Machine-learning estimates, not calculations

compound & symmetry & system & theory & result \\
\hline
ZrSiO4 & I41/amd & S on O's site next to Zn on Si's site & ML-HSE06 & E$_{bind}$ for neutral defects (energy released on pairing) 3.08 eV \\
CuAu-I ordered In$_{0.5}$Ga$_{0.5}$As & #115 & Lu$_{\mathrm{In}}$–Fe$_{\mathrm{In}}$ center, atomically ordered alloy & ML-HSE06 & E$_{bind}$ for neutral defects (energy released on pairing) 0.05 eV \\
β-Ga2O3 & C2/m & La on Ga's site next to Zr on Ga's site & ML-predicted HSE06 & E$_{bind}$ for Fermi level at the conduction band minimum (energy released on pairing) 0.1 eV \\
c-indium oxide & - & W$_{\mathrm{In}}$–Cl$_{\mathrm{O}}$ center & surrogate HSE06 & E$_{bind}$ for Fermi level at the host's own trapped hole's level (energy released on pairing) -1.33 eV \\
diamond cubic silicon & #227 & Li$_{\mathrm{i}}$–Co$_{\mathrm{i}}$ center & ML-estimated HSE06 & E$_{bind}$ for Fermi level in the middle of the gap (energy released on pairing) -0.28 eV \\
rutile titanium dioxide & - & H$_{\mathrm{i}}$–Mo$_{\mathrm{Ti}}$ center & ML-estimated HSE06 & E$_{bind}$ for (Mo$_{\mathrm{Ti}}$-H$_{\mathrm{i}}$)[2+] formed from Mo$_{\mathrm{Ti}}$[1+] + H$_{\mathrm{i}}$[1+] (energy released on pairing) -0.03 eV \\
A-type lanthanum oxide & - & Ni$_{\mathrm{La}}$–Al$_{\mathrm{La}}$ center & surrogate HSE06 & E$_{bind}$ for (Al$_{\mathrm{La}}$-Ni$_{\mathrm{La}}$)[1-] formed from Al$_{\mathrm{La}}$[0] + Ni$_{\mathrm{La}}$[1-] (energy released on pairing) 0.26 eV \\
4H-silicon carbide & - & Mo$_{\mathrm{C}}$–Al$_{\mathrm{Si}}$ center & estimated HSE06 & E$_{bind}$ for neutral defects (energy released on pairing) 2.88 eV \\
quartz (silica) & #154 & Cu$_{\mathrm{i}}$–Ba$_{\mathrm{Si}}$ center & estimated HSE06 & E$_{bind}$ for (Ba$_{\mathrm{Si}}$-Cu$_{\mathrm{i}}$)[1-] formed from Ba$_{\mathrm{Si}}$[2-] + Cu$_{\mathrm{i}}$[1+] (energy released on pairing) 3 eV \\
indium gallium zinc oxide & No. 10 & pair made of B substituting for Zn and Ge substituting for In, ordered arrangement of the alloy atoms & ML-estimated HSE06 & E$_{bind}$ for (B$_{\mathrm{Zn}}$-Ge$_{\mathrm{In}}$)[2+] formed from B$_{\mathrm{Zn}}$[1+] + Ge$_{\mathrm{In}}$[1+] (energy released on pairing) -0.21 eV \\
o-hafnium oxide & #29 & vanadium interstitial defect adjacent to substitutional lutetium on the hafnium site & ML-HSE06 & E$_{bind}$ for Fermi level at the conduction band minimum (energy released on pairing) -0.12 eV \\
rhombohedral lanthanum aluminate & #167 & Hf$_{\mathrm{La}}$–Cd$_{\mathrm{Al}}$ center & estimated HSE06 & E$_{bind}$ for (Cd$_{\mathrm{Al}}$-Hf$_{\mathrm{La}}$)[1+] formed from Cd$_{\mathrm{Al}}$[0] + Hf$_{\mathrm{La}}$[1+] (energy released on pairing) 0.39 eV \\
cubic yttrium oxide & - & Ca$_{\mathrm{Y}}$–As$_{\mathrm{Y}}$ center & estimated HSE06 & E$_{bind}$ for (As$_{\mathrm{Y}}$-Ca$_{\mathrm{Y}}$)[2+] formed from As$_{\mathrm{Y}}$[2+] + Ca$_{\mathrm{Y}}$[0] (energy released on pairing) 0.67 eV \\
alpha-quartz GeO2 & P3121 & Fe on Ge's site next to interstitial H & surrogate HSE06 & E$_{bind}$ for (Fe$_{\mathrm{Ge}}$-H$_{\mathrm{i}}$)[1+] formed from Fe$_{\mathrm{Ge}}$[0] + H$_{\mathrm{i}}$[1+] (energy released on pairing) 0.32 eV \\
alpha-Al2O3 & R-3c & As on O's site next to a vacancy of O & estimated HSE06 & E$_{bind}$ for neutral defects (energy released on pairing) 2.11 eV \\
beta-silicon nitride & - & Mg$_{\mathrm{Si}}$–Cd$_{\mathrm{Si}}$ center & surrogate HSE06 & E$_{bind}$ for neutral defects (energy released on pairing) 1.14 eV \\
wurtzite GaN & P63mc & Mn on Ga's site next to Na on Ga's site & ML-predicted HSE06 & E$_{bind}$ for (Mn$_{\mathrm{Ga}}$-Na$_{\mathrm{Ga}}$)[0] formed from Mn$_{\mathrm{Ga}}$[1+] + Na$_{\mathrm{Ga}}$[1-] (energy released on pairing) 1.56 eV \\
ordered Hf$_{0.5}$Zr$_{0.5}$O$_{2}$ & #7 & O$_{\mathrm{Hf}}$–Mg$_{\mathrm{Hf}}$ center, atomically ordered alloy & ML-estimated HSE06 & E$_{bind}$ for (Mg$_{\mathrm{Hf}}$-O$_{\mathrm{Hf}}$)[7-] formed from Mg$_{\mathrm{Hf}}$[2-] + O$_{\mathrm{Hf}}$[5-] (energy released on pairing) -0.77 eV \\
HfSiO4 & I41/amd & Sr on Si's site next to Zn on Si's site & ML-predicted HSE06 & E$_{bind}$ for Fermi level at the valence band maximum (energy released on pairing) 0.05 eV \\
2H-tungsten diselenide & - & F$_{\mathrm{i}}$–Mo$_{\mathrm{W}}$ center & surrogate HSE06 & E$_{bind}$ for (Mo$_{\mathrm{W}}$-F$_{\mathrm{i}}$)[1-] formed from Mo$_{\mathrm{W}}$[0] + F$_{\mathrm{i}}$[1-] (energy released on pairing) -0.08 eV \\
BN & F-43m & Mg on B's site next to interstitial Na & surrogate HSE06 & E$_{bind}$ for neutral defects (energy released on pairing) 6.36 eV \\
C & Fd-3m & Al on C's site next to interstitial Ni & ML-estimated HSE06 & E$_{bind}$ for (Al$_{\mathrm{C}}$-Ni$_{\mathrm{i}}$)[1-] formed from Al$_{\mathrm{C}}$[1-] + Ni$_{\mathrm{i}}$[0] (energy released on pairing) 0.63 eV \\
cubic scandium oxide & - & I$_{\mathrm{O}}$–Al$_{\mathrm{Sc}}$ center & ML-predicted HSE06 & E$_{bind}$ for (Al$_{\mathrm{Sc}}$-I$_{\mathrm{O}}$)[3+] formed from Al$_{\mathrm{Sc}}$[0] + I$_{\mathrm{O}}$[3+] (energy released on pairing) 1.34 eV \\
tetragonal tin monoxide & - & Si$_{\mathrm{O}}$–Ga$_{\mathrm{Sn}}$ center & ML-HSE06 & E$_{bind}$ for neutral defects (energy released on pairing) 0.98 eV \\